Rough figures, taken from calculations and perturbed at random

With approximate HSE06, we obtain for the Nb_Hf-V_Hf complex in monoclinic HfO2 (remark: Nb_Hf–v_Hf(-4) may not be converged; Nb_Hf–v_Hf can rearrange into a lower defect; v_Hf(-4) may not be converged) a pair binding energy for a Fermi level at the conduction band's bottom of -0.83 eV.